ML-DFT-r2SCAN gives the calcium yttrium silicide CaYSi<sub>2</sub> [Pmmn] (remark: without LO-TO splitting) a highest zone-center phonon of 385 cm-1.

ML-r2SCANh predicts that the yttrium scandium nitride YScN<sub>2</sub> [R-3m] (remark: without LO-TO splitting) has a highest zone-center phonon of 583 cm-1.

ML-r2SCAN+U predicts that the magnesium iron oxide Mg<sub>2</sub>Fe<sub>2</sub>O<sub>7</sub> [P-1] (remark: without LO-TO splitting) has a highest zone-center phonon of 843 cm-1.

ML-DFT-r2SCAN gives SrY<sub>2</sub>ThAl<sub>2</sub>O<sub>9</sub> [P1] (remark: without LO-TO splitting) a highest zone-center phonon of 736 cm-1.